Surrogate-model predictions

Pm-3m FeNi3(100) on Fdd2 Y3Ge5(011) by surrogate r²SCAN+rVV10 => W_sep 3.6 J/m2
cubic zinc selenide (110)/chalcopyrite magnesium germanium arsenide (100) by surrogate r²SCAN+rVV10 => W_sep 0.4 J/m2
I41md TaAs(001) on R-3m Cs2O(0001) by surrogate r²SCAN+rVV10 (remark: this method failed a lab check: work of separation) => W_sep 0.5 J/m2
cubic yttrium hexaboride (111)/hexagonal molybdenum monocarbide (10-10) by surrogate r²SCAN+rVV10 => W_sep 3.8 J/m2
niobium(110)/zirconium monosilicide (210) by surrogate r²SCAN+rVV10 (remark: this method has passed no lab check, and failed one on pairs that react) => W_sep 3.6 J/m2
Pm-3m YAg(111) on Pnma BaSi2O5(100) by surrogate r²SCAN+rVV10 (remark: this method failed a lab check: work of separation) => W_sep 1.1 J/m2
hexagonal Pt2B(0001)/orthorhombic osmium diphosphide (010) by surrogate r²SCAN+rVV10 (remark: this method failed a lab check: work of separation) => W_sep 3.4 J/m2
hexagonal LaGa2(0001)/trigonal Hf2N2S(0001) by surrogate r²SCAN+rVV10 (remark: this method failed a lab check: work of separation) => W_sep 2 J/m2
hexagonal nickel antimonide (10-11)/tetragonal copper(I) sulfide (101) by surrogate r²SCAN+rVV10 (remark: this method failed a lab check: work of separation) => W_sep 1.7 J/m2
P4/nmm HfSiS(001) on P4/mmm TiAl(110) by surrogate r²SCAN+rVV10 => W_sep 1.5 J/m2
Chevrel-phase Mo3Te4(10-11)/pyrochlore bismuth iridate (100) by surrogate r²SCAN+rVV10 => W_sep 1.1 J/m2
I4/mcm CuAl2(211) on P63/mmc C(0001) by surrogate r²SCAN+rVV10 => W_sep 0.3 J/m2
vanadium(110)/α-cristobalite-structured silica(111) by surrogate r²SCAN+rVV10 (remark: this method failed a lab check: a work of adhesion's change between two substrates) => W_sep 1.7 J/m2
F-43m BeSe(100) on P42/nmc ZrO2(001) by surrogate r²SCAN+rVV10 => W_sep 2 J/m2
Pm-3n Nb3Sn(110) on P4/mmm MnPt(110) by surrogate r²SCAN+rVV10 => W_sep 4 J/m2
hexagonal palladium monotelluride (10-10)/D019 trititanium aluminide (0001) by surrogate r²SCAN+rVV10 => W_sep 2.6 J/m2